Machine-learning estimates, not calculations

ML-r2SCAN+rVV10 run on R-3c Ti2O3(01-12) on a P4_32_12 SiO2(001) substrate (remark: this method failed a lab check: work of separation) finished: ideal work of separation = 2.62 J m⁻²
ML-r2SCAN+rVV10 run on Fm-3m Fe3Al(110) on a Fm-3m Li2Te(111) substrate (remark: this method failed a lab check: work of separation) finished: ideal work of separation = 0.8 J m⁻²
ML-r2SCAN+rVV10 run on Fm-3m TbAs(100) on a R-3m AgInO2(01-12) substrate (remark: this method failed a lab check: work of separation) finished: ideal work of separation = 1.23 J m⁻²
ML-r2SCAN+rVV10 run on P6_3/mmc SrAgP(0001) on a Pc Ag2ZnSiS4(010) substrate finished: ideal work of separation = 0.81 J m⁻²